# Approximate values from a learned model

ML-DFT (r2SCAN) run on barium lead fluoride (BaPbF6) (space group R-3) finished: εs = 10.1
ML-HSE06 with spin–orbit coupling run on In0.5Ga0.5As0.9375P0.0625–AlAs1−xSbx (x = 0.25) heterointerface on GaSb(001) (remark: this method failed a lab check) finished: conduction band discontinuity ΔEc (positive if higher in the second layer) = 0.77 eV
ML-r²SCAN with HSE06 band edges run on Sr3(BO3)2 (space group R-3c), interstitial Sr, in the growth that favours it most (remark: further charges may be stable) finished: formation energy with the Fermi level at midgap = 2.41 eV
an ML model of a dielectric-dependent hybrid with spin–orbit coupling run on β-Al1.25Ga0.75O3/β-Al0.75Ga1.25O3 on β-Ga2O3(001) (remark: this method failed a lab check) finished: valence band discontinuity ΔEv (positive if higher in the first layer) = -0.14 eV
ML-r²SCAN+rVV10 run on In(101)/Ga2O3(01−12) (corundum structure) stack (remark: this method failed a lab check) finished: work of interfacial separation per unit area = 0.94 J/m^2
ML-r²SCAN+rVV10 with HSE06 band edges run on monolayer GeS on 1T-TaSe2 (remark: this method failed a lab check) finished: barrier height ΦBn = 1.81 eV
ML-DFT (r2SCAN) run on intermetallic La2Y2Mg (space group C2/m) finished: formation enthalpy = 0.02 eV/atom
ML-r²SCAN+rVV10 with HSE06 band edges run on Fe(110)/GaPO4(01−12) (berlinite type) stack finished: barrier height ΦBn = 2.57 eV
ML-r²SCAN with hybrid band edges run on TixZr1−xO2 (x = 0.8)/GaN gate stack (remark: a learned potential made the glass; this method failed a lab check) finished: conduction band offset (insulator relative to the semiconductor) = 0.67 eV
ML-r²SCAN with HSE06 band edges run on AlN(0001)–EuSi2 interface (remark: this method failed a lab check) finished: barrier height ΦBn = 1.80 eV
ML-r²SCAN+rVV10 run on C15H12BrNO (space group P21) finished: shear elastic modulus = 4.88 GPa
ML-DFT (r2SCAN) run on palladium gallium antimonide (Pd2GaSb) (space group Pmma) finished: plasma frequency ωp = 5.56 eV
ML-r²SCAN with HSE06 band edges run on InAs(001)–RhO2 interface (remark: this method failed a lab check) finished: barrier height ΦBn = -0.12 eV
ML-r²SCAN+rVV10 run on P63/mmc Ta2AlC(0001) on Immm V3B4(110) (remark: this method failed a lab check) finished: interface separation energy = 5.34 J/m^2
ML-r²SCAN+rVV10 run on Al7InMg16N32V8 (space group C222) finished: effective mass (holes) = 2.67 m_e
ML-hybrid DFT (HSE06) run on strontium palladium fluoride (SrPdF6) (space group R-3m) finished: estimated Eg = 4.17 eV